Learned estimates of DFT results for possibly hypothetical materials (not calculations):

At the ML-r2SCAN level, a dilute Ag solute in Al (Fm-3m) shows a heat of solution ΔH_sol from the pure element of 0.2 eV.